{"formula": "MgCl2(0001) covered by HfO2(010) (Pbca)", "xc": "ML-r²SCAN+rVV10", "remark": "this method failed a lab check", "work of separation [J/m2]": 0.27}
{"formula": "Ni(100) covered by CuFeO2(11-20)", "xc": "ML-r²SCAN+rVV10", "remark": "this method failed a lab check", "work of separation [J/m2]": 2.51}
{"formula": "polar orthorhombic ZrO2(110) covered by CdP2(100)", "xc": "ML-r²SCAN+rVV10", "remark": "this method failed a lab check", "work of separation [J/m2]": 0.96}
{"formula": "TaON(100) covered by ScAlO3(001)", "xc": "ML-r²SCAN+rVV10", "remark": "this method failed a lab check", "work of separation [J/m2]": 2.88}
{"formula": "ZnCl2(010) covered by SrF2(110)", "xc": "ML-r²SCAN+rVV10", "remark": "this method failed a lab check", "work of separation [J/m2]": 0.59}
{"formula": "I4/mmm In(001) on Pmc21 ScAlN2(110) [wurtzite (10-10)], fit 4", "xc": "ML-r²SCAN+rVV10", "remark": "this method failed a lab check", "work of separation [J/m2]": 1.16}
{"formula": "Pmc21 ScAlN2(100) [wurtzite (11-20)] on Ibam SiSe2(010)", "xc": "ML-r²SCAN+rVV10", "remark": "this method failed a lab check", "work of separation [J/m2]": 0.44}
{"formula": "SrGeF6(11-20) (R-3m) covered by Al(111)", "xc": "ML-r²SCAN+rVV10", "remark": "this method failed a lab check", "work of separation [J/m2]": 0.24}
{"formula": "LuN(100) covered by NbTe4(100)", "xc": "ML-r²SCAN+rVV10", "remark": "this method failed a lab check", "work of separation [J/m2]": 0.59}
{"formula": "CuAu3(111) covered by MnAs(10-11)", "xc": "ML-r²SCAN+rVV10", "remark": "this method failed a lab check", "work of separation [J/m2]": 2.02}
{"formula": "TiO2(112) (I41/amd) covered by Nb2B3(010)", "xc": "ML-r²SCAN+rVV10", "remark": "this method failed a lab check", "work of separation [J/m2]": 2.36}
{"formula": "P-3m1 PtSe2(0001) on P6422 CrSi2(0001)", "xc": "ML-r²SCAN+rVV10", "remark": "this method failed a lab check", "work of separation [J/m2]": 1.21}
{"formula": "Zn3Mo2O9(101) covered by VN(100), lattice match 2", "xc": "ML-r²SCAN+rVV10", "remark": "this method failed a lab check", "work of separation [J/m2]": 1.02}
{"formula": "Cu(100) covered by CrB(010)", "xc": "ML-r²SCAN+rVV10", "remark": "this method failed a lab check", "work of separation [J/m2]": 3.84}
{"formula": "trigonal SiO2(10-10) covered by β-Co(100)", "xc": "ML-r²SCAN+rVV10", "remark": "this method failed a lab check", "work of separation [J/m2]": 2.44}
{"formula": "BiScO3(010) covered by Ta2B(001)", "xc": "ML-r²SCAN+rVV10", "remark": "this method failed a lab check", "work of separation [J/m2]": 3.63}
{"formula": "I4/mcm Cr5B3(112) on Fm-3m CaO(100)", "xc": "ML-r²SCAN+rVV10", "remark": "this method failed a lab check", "work of separation [J/m2]": 1.66}
{"formula": "TlBiS2(10-11) covered by Al(110)", "xc": "ML-r²SCAN+rVV10", "remark": "this method failed a lab check", "work of separation [J/m2]": 0.83}
{"formula": "TaIrTe4(001) covered by ZnO(11-20)", "xc": "ML-r²SCAN+rVV10", "remark": "this method failed a lab check", "work of separation [J/m2]": 0.45}
{"formula": "PbSe(110) covered by Bi2Al4O9(010)", "xc": "ML-r²SCAN+rVV10", "remark": "this method failed a lab check", "work of separation [J/m2]": 0.31}
{"formula": "CaTiO3(100) covered by Ag(110)", "xc": "ML-r²SCAN+rVV10", "remark": "this method failed a lab check", "work of separation [J/m2]": 0.80}
{"formula": "Pnma Co2Si(101) on Pmn21 AgCd2GaS4(110)", "xc": "ML-r²SCAN+rVV10", "remark": "this method failed a lab check", "work of separation [J/m2]": 1.72}
{"formula": "Pbam Ru5Si3(010) on Pbcn W2C(010)", "xc": "ML-r²SCAN+rVV10", "remark": "this method failed a lab check", "work of separation [J/m2]": 5.08}
{"formula": "TiO2(100) (P42/mnm) covered by Cu3Au(111)", "xc": "ML-r²SCAN+rVV10", "remark": "this method failed a lab check", "work of separation [J/m2]": 0.72}
{"formula": "P-31c Ti3O(10-10) on R-3c Al2O3(0001)", "xc": "ML-r²SCAN+rVV10", "remark": "this method failed a lab check", "work of separation [J/m2]": 2.58}
{"formula": "NdZn(110) covered by ZnF2(100)", "xc": "ML-r²SCAN+rVV10", "remark": "this method failed a lab check", "work of separation [J/m2]": 2.25}
{"formula": "VTc(100) covered by In(001)", "xc": "ML-r²SCAN+rVV10", "remark": "this method failed a lab check", "work of separation [J/m2]": 3.31}
{"formula": "W2C(010) covered by ThTe(100)", "xc": "ML-r²SCAN+rVV10", "remark": "this method failed a lab check", "work of separation [J/m2]": 4.64}
{"formula": "MgSb2O6(001) covered by HoMg(100)", "xc": "ML-r²SCAN+rVV10", "remark": "this method failed a lab check", "work of separation [J/m2]": 6.18}
{"formula": "LaSb5O12(10-14) covered by Hf2Si(211)", "xc": "ML-r²SCAN+rVV10", "remark": "this method failed a lab check", "work of separation [J/m2]": 3.82}
{"formula": "GeAsSe(001) covered by NbB(010)", "xc": "ML-r²SCAN+rVV10", "remark": "this method failed a lab check", "work of separation [J/m2]": 2.82}
{"formula": "CaO2H2(0001) covered by SrTa4O11(10-12)", "xc": "ML-r²SCAN+rVV10", "remark": "this method failed a lab check", "work of separation [J/m2]": 1.07}